Machine-learning estimates, not calculations

formula, functional, remark, W_sep [J m⁻²]
LaTaO4 (100)/AlInP2 (112) [zincblende (110)], ML-estimated r2SCAN+rVV10, -, 1.23
Fm-3m PbS(100) on I-42d MgGeP2(001), ML-estimated r2SCAN+rVV10, -, 0.76
TbMg (110)/Nb3Te4 (10-10), ML-estimated r2SCAN+rVV10, -, 1.88
ScVO4 (101)/hexagonal MoTe2 (0001), ML-estimated r2SCAN+rVV10, -, 0.36
Co2Si (100)/BaPd (010), ML-estimated r2SCAN+rVV10, -, 1.92
Pbcn FeAl3Si2(100) on P6/mmm VB2(10-12), ML-estimated r2SCAN+rVV10, -, 3.34
ZnSnP2 (100)/BaMoO4 (001), ML-estimated r2SCAN+rVV10, -, 0.42
R-3m LiRhO2(0001) on Cmc21 Cs2Se3(110), ML-estimated r2SCAN+rVV10, -, 0.54
polar orthorhombic hafnia-structured HfO2 (210)–Mo (110) interface, ML-estimated r2SCAN+rVV10, this method failed a lab check: a work of adhesion's change between two substrates, 1.8
baddeleyite-structured ZrO2 (111)–Au (001) interface, ML-estimated r2SCAN+rVV10, this method failed a lab check: a work of adhesion's change between two substrates, 0.73
ZnSe (111)B/SrF2 (111), ML-estimated r2SCAN+rVV10, -, 0.57
TiSi (210)/V2MoO8 (010), ML-estimated r2SCAN+rVV10, this method failed a lab check: work of separation, 2.07
Ag2F (10-10)/NbBO4 (100), ML-estimated r2SCAN+rVV10, this method failed a lab check: work of separation, 1.82
Co2MnGe (100)/Sr2ZnN2 (001), ML-estimated r2SCAN+rVV10, this method failed a lab check: work of separation, 2.37
Hf5Te4 (110)/BiTi8O7 (010), ML-estimated r2SCAN+rVV10, -, 0.99
P63/mmc Ti2InN(0001) on P42/mnm MgF2(101), ML-estimated r2SCAN+rVV10, this method failed a lab check: work of separation, 1.22